These calculated values have been blurred a little, so none is exact

## tetragonal tin monoxide, yttrium incorporated on the tin sublattice paired with yttrium incorporated on the tin sublattice
approximate hybrid DFT (HSE06) results
complex binding energy (energy cost of separating the pair) for Y_{Sn}^{1+} + Y_{Sn}^{1+} + 2 e⁻ → (Y_{Sn}–Y_{Sn})^{0}: 0.84 eV

## zinc-blende GaAs (F-43m), In on Ga's site next to Sn on Ga's site
approximate hybrid DFT (HSE06) results
complex binding energy (energy cost of separating the pair) for n-type limit, E_F = E_c: 0.04 eV

## IGZO (P2/m, No. 10), silicon incorporated on the gallium sublattice paired with magnesium incorporated on the zinc sublattice, an ordered alloy
approximate hybrid DFT (HSE06) results
complex binding energy (energy cost of separating the pair) for neutral defects: 0.29 eV

## zincblende SiGe, germanium vacancy defect paired with boron incorporated on the silicon sublattice, an ordered alloy
approximate hybrid DFT (HSE06) results
remark: B_Si–v_Ge(0) can rearrange into a lower defect; B_Si(-1) can rearrange into a lower defect; v_Ge(0) can rearrange into a lower defect
complex binding energy (energy cost of separating the pair) for neutral defects: 0.79 eV

## HZO (Pc, No. 7), yttrium incorporated on the hafnium sublattice paired with lanthanum incorporated on the hafnium sublattice, an ordered alloy
approximate hybrid DFT (HSE06) results
remark: the host may rearrange around La_Hf–Y_Hf(+2); the host may rearrange around La_Hf(+2); the host may rearrange around Y_Hf(+1)
complex binding energy (energy cost of separating the pair) for Fermi level at the host's own trapped hole's level: 0.79 eV

## molybdenite (molybdenum disulfide) (P63/mmc, No. 194), selenium incorporated on the sulfur sublattice paired with niobium incorporated on the molybdenum sublattice
approximate hybrid DFT (HSE06) results
complex binding energy (energy cost of separating the pair) for Nb_{Mo}^{1-} + Se_{S}^{0} → (Nb_{Mo}–Se_{S})^{1-}: 0.45 eV

## ferroelectric orthorhombic hafnium oxide, scandium incorporated on the hafnium sublattice paired with lanthanum incorporated on the hafnium sublattice
approximate hybrid DFT (HSE06) results
remark: the host may rearrange around La_Hf–Sc_Hf(+2); the host may rearrange around La_Hf(+2); the host may rearrange around Sc_Hf(+1)
complex binding energy (energy cost of separating the pair) for Fermi level at the host's own trapped hole's level: 0.62 eV

## cubic zinc telluride, hydrogen in an interstitial position paired with phosphorus incorporated on the tellurium sublattice
approximate hybrid DFT (HSE06) results
complex binding energy (energy cost of separating the pair) for P_{Te}^{1-} + H_{i}^{1-} → (P_{Te}–H_{i})^{2-}: -0.3 eV

## diamond cubic silicon (Fd-3m, No. 227), chromium in an interstitial position paired with gallium on a lattice site
approximate hybrid DFT (HSE06) results
complex binding energy (energy cost of separating the pair) for neutral defects: 1.75 eV

## 4H-silicon carbide (P63mc, No. 186), oxygen in an interstitial position paired with the carbon self-interstitial
approximate hybrid DFT (HSE06) results
complex binding energy (energy cost of separating the pair) for C_{i}^{1-} + O_{i}^{0} → (C_{i}–O_{i})^{1-}: 1.92 eV

## α-quartz silica (P3221, No. 154), lithium in an interstitial position paired with magnesium incorporated on the silicon sublattice
approximate hybrid DFT (HSE06) results
remark: the host may rearrange around Li_i(-1)
complex binding energy (energy cost of separating the pair) for n-type limit, E_F = E_c: 0.89 eV

## diamond-cubic germanium (Fd-3m, No. 227), antimony on a lattice site paired with boron on a lattice site
approximate hybrid DFT (HSE06) results
complex binding energy (energy cost of separating the pair) for B_{Ge}^{1-} + Sb_{Ge}^{1+} → (B_{Ge}–Sb_{Ge})^{0}: 0.18 eV

## wurtzite AlN (P63mc), O on N's site next to Zr on Al's site
approximate hybrid DFT (HSE06) results
complex binding energy (energy cost of separating the pair) for O_{N}^{1-} + Zr_{Al}^{0} → (O_{N}–Zr_{Al})^{1-}: 1.64 eV

## wurtzite zinc oxide, hydrogen in an interstitial position paired with an oxygen vacancy defect
approximate hybrid DFT (HSE06) results
remark: the atom fills the vacancy
complex binding energy (energy cost of separating the pair) for Vac_{O}^{0} + H_{i}^{1+} → (Vac_{O}–H_{i})^{1+}: 0.62 eV

## monoclinic zirconia, titanium incorporated on the zirconium sublattice paired with nitrogen incorporated on the oxygen sublattice
approximate hybrid DFT (HSE06) results
complex binding energy (energy cost of separating the pair) for N_{O}^{2+} + Ti_{Zr}^{0} → (N_{O}–Ti_{Zr})^{2+}: 0.92 eV

## cubic yttrium oxide (Ia-3, No. 206), oxygen vacancy defect paired with calcium incorporated on the yttrium sublattice
approximate hybrid DFT (HSE06) results
complex binding energy (energy cost of separating the pair) for Ca_{Y}^{1-} + Vac_{O}^{2+} → (Ca_{Y}–Vac_{O})^{1+}: 1.44 eV

## hexagonal La2O3 (P-3m1), N on O's site next to a vacancy of O
approximate hybrid DFT (HSE06) results
remark: a level of N_O–v_O may be missing
complex binding energy (energy cost of separating the pair) for neutral defects: 1.9 eV

## β-Si3N4 (P63/m), B on Si's site next to Mg on Si's site
approximate hybrid DFT (HSE06) results
complex binding energy (energy cost of separating the pair) for B_{Si}^{0} + Mg_{Si}^{0} → (B_{Si}–Mg_{Si})^{0}: 1.12 eV

## wurtzite gallium nitride, carbon incorporated on the nitrogen sublattice paired with carbon incorporated on the gallium sublattice
approximate hybrid DFT (HSE06) results
complex binding energy (energy cost of separating the pair) for C_{Ga}^{1+} + C_{N}^{1-} → (C_{Ga}–C_{N})^{0}: 1.56 eV

## hafnon (hafnium silicate), phosphorus incorporated on the silicon sublattice paired with nitrogen incorporated on the oxygen sublattice
approximate hybrid DFT (HSE06) results
complex binding energy (energy cost of separating the pair) for N_{O}^{0} + P_{Si}^{1+} → (N_{O}–P_{Si})^{1+}: 0.48 eV

## cubic boron nitride, silicon incorporated on the boron sublattice paired with magnesium incorporated on the boron sublattice
approximate hybrid DFT (HSE06) results
complex binding energy (energy cost of separating the pair) for neutral defects: 6.09 eV

## zincblende cadmium telluride (F-43m, No. 216), cadmium vacancy defect paired with fluorine incorporated on the tellurium sublattice
approximate hybrid DFT (HSE06) results
complex binding energy (energy cost of separating the pair) for F_{Te}^{1+} + Vac_{Cd}^{2-} → (F_{Te}–Vac_{Cd})^{1-}: 1.13 eV

## β-gallium oxide, gallium self-interstitial paired with magnesium incorporated on the gallium sublattice
approximate hybrid DFT (HSE06) results
complex binding energy (energy cost of separating the pair) for Mg_{Ga}^{1-} + Ga_{i}^{3+} → (Mg_{Ga}–Ga_{i})^{2+}: 1.55 eV

## cubic zinc selenide, lithium incorporated on the zinc sublattice paired with lithium incorporated on the zinc sublattice
approximate hybrid DFT (HSE06) results
complex binding energy (energy cost of separating the pair) for neutral defects: 1.55 eV